Estimates, from a fitted model

For each compound: ML-estimated lattice parameter a [Å]; ML-estimated average volume per atom [Å³]
rhenium cadmium bromide (Re$_{2}$Cd$_{4}$Br$_{3}$) (#205): 10.4 25.0
DyMnSbTe$_{4}$ (#166): 4.51 30.4
SeAu$_{4}$ (#216): 6.6 19.61
PbS$_{0.82}$Se$_{0.18}$ (#225): 6.09 26.7
CsB$_{3}$Zn$_{2}$O$_{8}$ (#227): 11.0 13.48
NaTa$_{0.94}$P$_{0.06}$O$_{3}$ (#221): 4.09 12.18
cobalt manganese iron germanide (Co$_{1.8}$Mn$_{0.2}$FeGe) (#225): 6.16 11.86
Ba$_{2}$O$_{6}$VY (#225): 8.8 14.94
neodymium iridium arsenide (NdIr$_{2}$As$_{2}$) (#129): 4.27 17.89
P4/nmm EuHSe: 4.37 20.4
NaCu$_{1.25}$V$_{0.75}$PN$_{12}$S$_{2}$ (#167): 9.8 15.17
platinum gallium arsenide (Pt$_{5}$GaAs) (#123): 3.88 15.32
I4/mmm Tl2.14Ba2Cu0.86O6: 4.23 16.07
P41212 Er2Bi5F21: 7.3 14.13
R-3c Ba6Al5Sb: 6.4 34.7
Pm-3m SrTiO2.95Se0.05: 3.92 12.01
P-62m Na2ReH9: 7.7 9.88
Sr$_{2}$Ca$_{2}$P$_{2}$O (#139): 4.50 23.5
Fm-3m Rb2AgMoF6: 8.4 17.20
TbV$_{6}$In$_{6}$ intermetallic (#191): 7.2 18.41
Cs$_{2.85}$Na$_{0.15}$Sb$_{2}$I$_{9}$ (#164): 8.4 46.0
P63/m ScCl3O12: 8.3 13.58
titanium tantalum nitride (TiTaN$_{2}$) (#123): 3.41 10.08
ScMgGa intermetallic (#194): 7.1 20.0
R-3c AlInO3: 4.74 10.29
Co$_{0.001}$Cu$_{0.049}$Te$_{2}$Pd (#164): 4.03 23.8
I-4m2 CsCo3: 4.97 21.4
I4/mmm CeGa2Rh2N: 4.52 15.44
barium magnesium cadmium hydride (BaMgCdH$_{4}$) (#198): 5.85 14.90
calcium neodymium nickel sulfide (CaNd$_{2}$NiS$_{5}$) (#140): 7.8 21.0
CaNi$_{1.421}$As$_{2}$Rh$_{0.369}$Cl$_{0.15}$ (#139): 4.72 17.31
La$_{2}$Co$_{17}$ intermetallic (#194): 7.2 13.58